Rough figures, taken from calculations and perturbed at random.

For Mg migration by the vacancy mechanism in Ta (Im-3m, bcc, on Ta's site, paired with a vacancy of Ta), the approximate r²SCAN activation energy of the diffusion coefficient is 4.03 eV.
For a system consisting of a vertical WSTe/PtSTe heterostructure of monolayers (remark: this method failed a lab check: barrier for holes), the approximate r2SCAN+rVV10 with HSE06 band edges VBO (bottom layer relative to the top layer) is about -0.42 eV.
Based on approximate r²SCAN, the minimum energy found with respect to the nearest pair for charge +2 and defect–defect distance 3.23 Å for the (v$_\text{N}$–Be$_\text{Ga}$) defect complex in GaN is estimated at about 1.1 eV.
When the In$_{0.75}$Ga$_{0.25}$As$_{0.875}$P$_{0.125}$–indium phosphide heterointerface, coherently strained to (001)-oriented InP is treated with approximate HSE06 + spin-orbit coupling, the VBO (first layer relative to the second layer) is about 0.5 eV.
Here the segregation energy E$_{seg}$ from the GaAs interior for interstitial Li at the GaAs/Ge(001) interface (sheet concentration of 0.78×10¹⁴ atoms/cm²) is given by approximate r²SCAN as about -0.21 eV.
For N on Si's site next to N on Si's site in diamond cubic Si (Fd-3m), approximate HSE06 gives the complex binding energy for neutral pair from neutral constituents (positive means attraction) as 2.4 eV.
According to approximate r2SCAN+rVV10 with HSE06 band edges, the VBO (bottom layer relative to the top layer) for a vertical WSSe/molybdenum diselenide heterostructure of monolayers (remark: this method failed a lab check: barrier for holes) equals about -0.1 eV.
This section concerns Pnma barium iodide (001) with a Pm$\bar{3}$m nickel monoaluminide (110) overlayer (remark: this method failed a lab check: a barrier's change between two metals on one substrate), whose Schottky barrier to the valence band in approximate r2SCAN+rVV10 with HSE06 band edges is about 1.68 eV.
Approximate r2SCAN+rVV10 with HSE06 band edges predicts the VBO (bottom layer relative to the top layer) for a vertical molybdenum trioxide/tungsten diselenide heterostructure of monolayers (remark: unreliable, as it has next to no gap; this method failed a lab check: barrier for holes) to be about 2.99 eV.
